formula	space group	case	theory	E_form [eV]
NiZnSn2	P-3m1	neutral Sn vacancy, Sn-rich	ML-r2SCAN+rVV10	1.72
Sc6RuTaO8	P2	neutral O vacancy (V_O), O-rich growth conditions	ML-HSE06	5.75
ZrCoB4	Pbam	neutral B vacancy (V_B), B-rich growth conditions	ML-r²SCAN	1.14
yttrium hafnate	Fd-3m	neutral O vacancy (V_O), O-rich growth conditions	ML-r²SCAN	6.00
CdMnTiO5	C2/c	neutral O vacancy (V_O), O-rich growth conditions	ML-r²SCAN	2.49
Li2CaHfZrN4	I-42m	neutral N vacancy, N-rich	ML-r²SCAN	4.15
YTaN	P3m1	neutral N vacancy (V_N), N-rich growth conditions	ML-r²SCAN	4.05
YFe2Ge2	I4/mmm	neutral Ge vacancy (V_Ge), Ge-rich growth conditions	ML-r²SCAN	2.57
CoCuF4	I4/mcm	neutral Co vacancy, Co-rich	ML-r²SCAN	4.03
Mn3Se2S	P63/mmc	neutral Se vacancy (V_Se), Se-rich growth conditions	ML-r2SCAN+rVV10	3.47
NiCeS	P213	neutral Ni vacancy, Ni-rich	ML-r²SCAN	0.41
SrTa4O6	P4/nmm	neutral Ta vacancy (V_Ta), Ta-rich growth conditions	ML-r²SCAN	1.64
AgTa3Se6	Cmc21	neutral Ag vacancy (V_Ag), Ag-rich growth conditions	ML-r2SCAN+rVV10	0.08
LaTi3N4	Pm-3m	neutral La vacancy, La-rich	ML-r²SCAN	0.96
Hf2ZrAuN	P4/mmm	neutral N vacancy (V_N), N-rich growth conditions	ML-r²SCAN	4.39
YMn2GeN	Pmm2	neutral Mn vacancy, Mn-rich	ML-r²SCAN	1.14
CaLa2Ag3	P4/mmm	neutral La vacancy (V_La), La-rich growth conditions	ML-r²SCAN	1.77
LiSc3Cl8	R-3m	neutral Cl vacancy, Cl-rich	ML-r2SCAN+rVV10	4.60
RuGa	Pm-3m	neutral Ga vacancy (V_Ga), Ga-rich growth conditions	ML-r²SCAN	2.79
C7H3BaNO4	C2/c	neutral O vacancy, O-rich	ML-r²SCAN	3.83
MgIn2SiN4	P42/nnm	neutral N vacancy (V_N), N-rich growth conditions	ML-r²SCAN	1.78
TiNbC2	R-3m	neutral Nb vacancy (V_Nb), Nb-rich growth conditions	ML-r²SCAN	5.63
RbCu4Se3	P4/mmm	neutral Rb vacancy (V_Rb), Rb-rich growth conditions	ML-r²SCAN	2.37
La3Mg2Au3Tl	Amm2	neutral La vacancy (V_La), La-rich growth conditions	ML-r²SCAN	2.74
La2(HPO3)3	Pnma	neutral O vacancy, O-rich	ML-r²SCAN	4.05
MgGaGe	P63/mmc	neutral Mg vacancy (V_Mg), Mg-rich growth conditions	ML-r²SCAN	0.08
Sr2Pt3FeSn4	P-4m2	neutral Sn vacancy, Sn-rich	ML-r²SCAN	1.56
MgAl2Te4	P-42m	neutral Te vacancy (V_Te), Te-rich growth conditions	ML-r2SCAN+rVV10	2.80
OHf4N3	P63/mmc	neutral N vacancy (V_N), N-rich growth conditions	ML-r²SCAN	3.17
Ra3Mo2O9	Pmc21	neutral Ra vacancy (V_Ra), Ra-rich growth conditions	ML-r²SCAN	8.77
Mn7Cu	Im-3m	neutral Mn vacancy (V_Mn), Mn-rich growth conditions	ML-r²SCAN	1.29
Pb2NbO4	I4/mmm	neutral O vacancy (V_O), O-rich growth conditions	ML-r²SCAN	4.31